{"formula": "Sc₈Fe₂Au", "sg": "C2/m", "xc": "ML-r²SCAN", "estimated VBM–CBM gap [eV]": 0.00}
{"formula": "monolayer PtTe2 on Mo(110)", "xc": "ML-r2SCAN+rVV10", "unrelaxed W_sep [J m-2]": 1.95}
{"formula": "MgMn₂Ga₂", "sg": "P4/mbm", "xc": "ML-r²SCAN", "ω_p [eV]": 3.54}
{"formula": "(013)-oriented NaMgSb₂ surface", "sg": "Pmmn", "xc": "ML-r2SCAN+rVV10", "workfunction [eV]": 4.10}
{"formula": "Cr2In2C", "sg": "Cmmm", "case": "(111) surface", "xc": "an ML model of the study of adsorption in HSE06 (starting from r2SCAN's structures)", "ΔE_F* (HSE06) [eV]": -1.04}
{"formula": "(101̄0)-oriented Ga₁₆Cu₃Rh surface", "sg": "P3", "xc": "ML-r²SCAN", "workfunction [eV]": 4.32}
{"formula": "BaYAgTe₃", "sg": "Cmcm", "xc": "ML-r2SCAN and r2SCAN+rVV10", "high-frequency dielectric constant": 7.93}
{"formula": "GaSn₂Bi", "sg": "I4̄2d", "xc": "ML-r2SCAN+rVV10", "G [GPa]": 20.1}
{"formula": "Pm3̄m KMgF₃ (100) on a P4̄m2 AlGaAs₂ (112) [zincblende (110)] substrate", "xc": "ML-r2SCAN+rVV10", "remark": "this method failed a lab check", "work of separation (WoS) [J m-2]": 0.42}
{"formula": "Tl3Ba3PaS8", "sg": "P21", "xc": "ML-HSE06", "estimated VBM–CBM gap [eV]": 1.96}
{"formula": "HoGa₃Ag₄Te₃S₅", "sg": "I2₁2₁2₁", "case": "neutral missing Ag atom (v_Ag), in the silver-rich limit", "xc": "ML-r2SCAN+rVV10", "E_form [eV]": 0.52}
{"formula": "Si with an a-Pr₀.₇Ga₀.₃O₁.₅ overlayer", "xc": "ML-r2SCAN with hybrid band edges", "remark": "a learned potential made the glass; this method failed a lab check; 4f levels left out", "conduction band offset (Pr₀.₇Ga₀.₃O₁.₅ minus Si) [eV]": 1.50}
{"formula": "Fm3̄m KF (100)/P3̄m1 SrMg₂Bi₂ (0001)", "xc": "ML-r2SCAN+rVV10 with HSE06 band edges", "barrier height for holes going from KF to SrMg₂Bi₂ [eV]": -6.86}
{"formula": "(110)-oriented TePS₃ surface", "sg": "P4₂/mnm", "case": "from the bulk band edges", "xc": "ML-r²SCAN", "ionization potential (IP) [eV]": 5.54}
{"formula": "Rb2WSe4", "sg": "Pnma", "case": "neutral Se vacancy, Se-rich", "xc": "ML-r2SCAN+rVV10", "E_form [eV]": 2.85}
{"formula": "O in Cu at 700 K", "xc": "ML-r²SCAN", "segregation free energy at grain boundaries (ΔF_seg) [eV]": -0.82}
{"formula": "Nb2S9", "sg": "P-1", "case": "Cl on S's site", "xc": "ML-HSE06", "remark": "further charges may be stable", "E(0/-) - E_VBM [eV]": 0.56}
{"formula": "CsTaS4", "sg": "Cm", "xc": "ML-r²SCAN", "enthalpy of formation [eV/atom]": -1.10}
{"formula": "GaSb with an a-AlLuO₃ overlayer", "xc": "ML-r2SCAN with hybrid band edges", "remark": "a learned potential made the glass; this method failed a lab check", "conduction band offset (AlLuO₃ minus GaSb) [eV]": 2.39}
{"formula": "Si₂₁Te₂₆Se₅₃ glass (at.%)", "xc": "an ML model of a learned potential", "ρ_mass [g/cm³]": 3.93}
{"formula": "HfNb₅Mo₆", "sg": "Immm", "case": "neutral missing Mo atom (v_Mo), in the molybdenum-rich limit", "xc": "ML-r²SCAN", "E_form [eV]": 2.91}
{"formula": "YPaS₄", "sg": "Fd3̄m", "xc": "ML-SCAN", "estimated VBM–CBM gap [eV]": 1.46}
{"formula": "1L-GeS on a Td-WTe₂ electrode", "xc": "ML-r2SCAN+rVV10 with HSE06 band edges", "remark": "this method failed a lab check", "Φ_Bn [eV]": 1.58}
{"formula": "ScCu₂C", "sg": "Fm3̄m", "xc": "ML-r2SCAN, quasi-harmonic to first order", "direction-averaged linear expansion coefficient α_L(300 K) computed with the r2SCAN functional [×10⁻⁶ K⁻¹]": 12.9}
{"formula": "YbSbTeAu₅", "sg": "P3m1", "xc": "ML-r²SCAN", "estimated VBM–CBM gap [eV]": 0.00}
{"formula": "(112)-oriented TbFeF₄ surface", "sg": "I4₁/a", "xc": "ML-r²SCAN", "remark": "4f levels left out", "ionization potential (IP) [eV]": 3.80}
{"formula": "ZnO–GeO₂–SiO₂ glass (49 mol% ZnO, 41 mol% GeO₂, 10 mol% SiO₂)", "xc": "ML-r2SCAN with HSE06's shift", "remark": "a learned potential made the glass; this method failed a lab check", "estimated Tauc band gap [eV]": 3.52}
{"formula": "Zn₅TeSe₄", "sg": "I4̄m2", "xc": "ML-HSE06", "estimated VBM–CBM gap [eV]": 2.02}
{"formula": "SiOCl₂", "sg": "P3m1", "xc": "ML-r²SCAN", "high-frequency dielectric constant": 2.41}
{"formula": "AlAs", "sg": "F4̄3m", "case": "Asᵢ migration, path: the easiest", "xc": "ML-r2SCAN+rVV10 on a learned potential's paths", "diffusion barrier [eV]": 0.71}
{"formula": "C2H14F4O5SZr", "sg": "P-1", "case": "(01-1) surface", "xc": "ML-r2SCAN+rVV10", "ionization potential (IP) [eV]": 6.66}
{"formula": "Nb2Mn3Pd", "sg": "P63/mmc", "xc": "ML-r²SCAN", "estimated VBM–CBM gap [eV]": 0.00}